Surrogate-model predictions (not first-principles results):

ML-PBEsol run on SnInTa6 [#200], (210) face finished: surface formation energy = 2.3 J/m²
ML-r2SCAN+rVV10 run on As7Te [R3m], (01-15) surface finished: surface formation energy = 0.3 J/m²
ML-r2SCAN+rVV10 run on Al2MgSe4 [#7], (110) face finished: surface formation energy = 0.6 J/m²
ML-r2SCAN run on MgLu2SiN4 [Pc], (010) surface finished: surface formation energy = 1.6 J/m²